Surrogate-model predictions

At the surrogate DFT-r2SCAN level, K migration by the vacancy mechanism in Mo in Im-3m (bcc, on Mo's site, paired with a vacancy of Mo) shows a migration barrier of 1.79 eV.
According to surrogate DFT-HSE06, Hf-site Sb neighboring Hf-site W (SbHf–WHf) in hafnon (hafnium orthosilicate) (remark: shallow levels aren't counted) has a trap level E$_{t}$ − E$_{v}$ (3+/2+) of 2.59 eV.
According to surrogate DFT-HSE06, K on Zn's site next to Na on Zn's site in zinc-blende ZnSe in F-43m has a binding energy of the complex (isolated defects minus complex) for (K$_{Zn}$-Na$_{Zn}$) (q = 0) formed from K$_{Zn}$ (q = +1) + Na$_{Zn}$ (q = -1) of 0.52 eV.
According to surrogate DFT-HSE06, Ga-site Na neighboring Ga-site Y (NaGa–YGa) in InGaZnO$_{4}$ (indium gallium zinc oxide) in P2/m, No. 10 (an ordered alloy) has a binding energy of the complex (isolated defects minus complex) for (Na$_{Ga}$-Y$_{Ga}$) (q = 0) formed from Na$_{Ga}$ (q = 0) + Y$_{Ga}$ (q = 0) of 0.28 eV.
According to surrogate DFT-HSE06, a single vacancy neighboring an interstitial Mn atom (V$_{Ge}$–Mn$_{i}$) in germanium-I has a binding energy of the complex (isolated defects minus complex) for E$_{F}$ at midgap of 2.66 eV.
According to estimated DFT-HSE06, Ga-site Mn neighboring a vacancy on the Ga sublattice (MnGa–VGa) in monoclinic gallia has a binding energy of the complex (isolated defects minus complex) for (Mn$_{Ga}$-V$_{Ga}$) (q = -3) formed from Mn$_{Ga}$ (q = 0) + V$_{Ga}$ (q = -3) of 0.3 eV.
According to ML-predicted DFT-HSE06, interstitial Fe next to interstitial Li in rutile GeO2 in P42/mnm has a binding energy of the complex (isolated defects minus complex) for neutral pair from neutral constituents of 0.37 eV.
According to ML-predicted DFT-HSE06, Si-site In neighboring an interstitial Na atom (In$_{Si}$–Na$_{i}$) in β-trisilicon tetranitride has a binding energy of the complex (isolated defects minus complex) for (In$_{Si}$-Na$_{i}$) (q = 0) formed from In$_{Si}$ (q = -1) + Na$_{i}$ (q = +1) of 0.78 eV.
At the ML-DFT-HSE06 level, B on Hf's site next to I on O's site in HfZrO4 in Pc (an ordered alloy) (remark: shallow levels aren't counted) shows a trap level E$_{t}$ − E$_{v}$ (4+/2+) of 1.18 eV.
At the ML-estimated DFT-HSE06 level, Lu interstitial migration in zinc-blende boron nitride in F$\bar{4}$3m, No. 216 (q=+3) shows a migration barrier of 2.62 eV.
According to surrogate DFT-HSE06, Sb-site P neighboring an interstitial Cl atom (P$_{Sb}$–Cl$_{i}$) in zinc-blende gallium(III) antimonide in F$\bar{4}$3m, No. 216 has a binding energy of the complex (isolated defects minus complex) for (P$_{Sb}$-Cl$_{i}$) (q = +1) formed from P$_{Sb}$ (q = 0) + Cl$_{i}$ (q = +1) of 0.45 eV.
According to ML-estimated DFT-HSE06, Sr-site Cd neighboring Ti-site Mn (CdSr–MnTi) in tetragonal strontium titanium oxide in I4/mcm, No. 140 (remark: shallow levels aren't counted) has a trap level E$_{t}$ − E$_{v}$ (2+/+) of 0.54 eV.
According to ML-estimated DFT-HSE06, In-site Be neighboring an interstitial Mn atom (Be$_{In}$–Mn$_{i}$) in zinc-blende indium(III) phosphide in F$\bar{4}$3m, No. 216 has a binding energy of the complex (isolated defects minus complex) for neutral pair from neutral constituents of 1.72 eV.
At the ML-DFT-HSE06 level, Ti-site B neighboring a vacancy on the O sublattice (BTi–VO) in anatase titania in I4$_{1}$/amd, No. 141 shows a binding energy of the complex (isolated defects minus complex) for neutral pair from neutral constituents of 3.57 eV.
According to estimated DFT-HSE06, C-site Bi neighboring Si-site Mg (BiC–MgSi) in 4H-carborundum has a binding energy of the complex (isolated defects minus complex) for (Bi$_{C}$-Mg$_{Si}$) (q = +2) formed from Bi$_{C}$ (q = +1) + Mg$_{Si}$ (q = +1) of 2.07 eV.
At the ML-estimated DFT-HSE06 level, O-site Te neighboring an interstitial Cr atom (Te$_{O}$–Cr$_{i}$) in monoclinic hafnium dioxide (remark: shallow levels aren't counted) shows a trap level E$_{t}$ − E$_{v}$ (−/2−) of 5.39 eV.